Surrogate-model predictions

F-43m ZnTe(110) on Fm-3m GeTe(100); ML-predicted r2SCAN+rVV10; ideal work of separation: 0.43 J/m2
P63/mmc PtSb(10-10) on P63/mmc WS2(0001); ML-predicted r2SCAN+rVV10 (remark: this method failed a lab check: work of separation); ideal work of separation: 0.3 J/m2
ZrTe(10-11) (P-6m2) on top of Au2O3(010) (Fdd2); ML-predicted r2SCAN+rVV10 (remark: this method failed a lab check: work of separation); ideal work of separation: 6.63 J/m2
LaInO3(100) (Pnma) on top of CsAu(110) (Pm-3m); ML-predicted r2SCAN+rVV10; ideal work of separation: 0.86 J/m2
interface between Au(001) and V2O5(001); ML-predicted r2SCAN+rVV10 (remark: this method failed a lab check: a work of adhesion's change between two substrates); ideal work of separation: 0.59 J/m2
ScNbO4(010) (P2/c) on top of RbErO2(0001) (R-3m); ML-predicted r2SCAN+rVV10; ideal work of separation: 0.3 J/m2
RuAl(100) (Pm-3m) on top of LaMg3(110) (Fm-3m); ML-predicted r2SCAN+rVV10; ideal work of separation: 4.13 J/m2
Pm-3m LaB6(111) on Fm-3m Pb(111); ML-predicted r2SCAN+rVV10; ideal work of separation: 0.91 J/m2
Ce(001) on Sc2Si2O7(110) (thortveitite structure); ML-predicted r2SCAN+rVV10 (remark: this method failed a lab check: a work of adhesion's change between two substrates); ideal work of separation: 1.3 J/m2
V3Ge(110) (Pm-3n) on top of Cd(0001) (P6_3/mmc); ML-predicted r2SCAN+rVV10; ideal work of separation: 2.48 J/m2
Sr(111) on Al-ended LiAlO2(101) (γ-LiAlO2 structure); ML-predicted r2SCAN+rVV10 (remark: this method failed a lab check: a work of adhesion's change between two substrates); ideal work of separation: 1.65 J/m2
interface between Mg(0001) and Mo-terminated MoB2(0001); ML-predicted r2SCAN+rVV10 (remark: this method has passed no lab check, and failed one on pairs that react); ideal work of separation: 2.64 J/m2
Lu2Si2O7(010) (C2/m) on top of Ag2O(110) (Pn-3m); ML-predicted r2SCAN+rVV10; ideal work of separation: 1.85 J/m2
TaSe3(001) (P2_1/m) on top of ZrSiSe(001) (P4/nmm); ML-predicted r2SCAN+rVV10; ideal work of separation: 0.27 J/m2
Fd-3m MgCu2(100) on P-3m1 ZrTe2(0001); ML-predicted r2SCAN+rVV10; ideal work of separation: 1.07 J/m2
I-42d CuGaS2(101) on Fm-3m Ar(111); ML-predicted r2SCAN+rVV10; ideal work of separation: 0.15 J/m2
interface between Au(001) and Sn-terminated Ti2SnC(0001); ML-predicted r2SCAN+rVV10 (remark: this method has passed no lab check, and failed one on pairs that react); ideal work of separation: 2.13 J/m2
Cmcm MgTi2O5(110) on R-3m MgCN2(01-12); ML-predicted r2SCAN+rVV10; ideal work of separation: 1.43 J/m2
Cr2AlC(0001) (P6_3/mmc) on top of NbPd3(112) (I4/mmm); ML-predicted r2SCAN+rVV10; ideal work of separation: 5.04 J/m2
I41/a CaZnF4(112) on P-3m1 Er2O2Se(0001); ML-predicted r2SCAN+rVV10; ideal work of separation: 1.44 J/m2
interface between Li(110) and MoN(10−11); ML-predicted r2SCAN+rVV10 (remark: this method has passed no lab check, and failed one on pairs that react); ideal work of separation: 2.6 J/m2
Ni3N(11-21) (P6_322) on top of Ag3Sn(001) (Pmmn); ML-predicted r2SCAN+rVV10; ideal work of separation: 2.47 J/m2
P63/mmc Ho(0001) on Pm-3n Cr3Si(100); ML-predicted r2SCAN+rVV10; ideal work of separation: 3.72 J/m2
Ge(110) (Fd-3m) on top of SrIn2O4(100) (Pnma); ML-predicted r2SCAN+rVV10; ideal work of separation: 1.8 J/m2